Output of a DFT surrogate for real and hypothetical materials:

According to ML-r²SCAN, a film of LaSe on GaAs(110) has an interfacial energy per unit area (γ_int) of 0.4 J/m2.
According to ML-r²SCAN, a film of Ni2Si on AlGaAs2(001) has an interfacial energy per unit area (γ_int) of 1.5 J/m2.